In place of calculations or measurements, all entries below give a machine-learned model's estimate of what the named method would yield. Some random noise has been added.

In this work, the pair binding strength (energy by which the neutral pair lies below its separate neutral constituents) for a defect pair in zinc-blende ZnTe with one Au atom in an interstitial position next to the Cu_i defect at the ML-HSE06 level is about 1.03 eV.
Result for a single Na interstitial as a nearest neighbour of the Re-on-Cd substitution in zinc-blende CdTe, ML-HSE06 level, neutral-pair binding energy: about 0.20 eV.
Modelling O at an interstitial site captured by a vacancy left by a missing Ge atom in rutile GeO2 (remark: all defects neutral) with ML-HSE06, one finds that the pair binding energy is 4.01 eV.
Here the binding energy (separated minus paired, all defects neutral) for the nearest-neighbour pair of Ba on the Si sublattice and the N-on-C substitution in SiC (F-43m) is given by ML-HSE06 as 3.1 eV.
Result for substitutional Li on the Zn site adjacent to Re on the Ga sublattice in crystalline InGaZnO4, with Ga and Zn ordered in rows, ML-HSE06 level, binding energy (separated minus paired, all defects neutral): about 1.7 eV.
The ML-HSE06 prediction for the defect-pair binding energy (all species neutral, positive for attraction) of the 1NN complex of a single Mo adatom with a single Al adatom in monolayer WS2 is 1.4 eV.
For the neutral binding energy (referenced to the two isolated neutral defects, positive if pairing is favoured) for the nearest-neighbour pair of Sr at a site normally held by Mo and the Zn-on-Mo substitution in monolayer MoSe2, the ML-HSE06 value is about 1.3 eV.
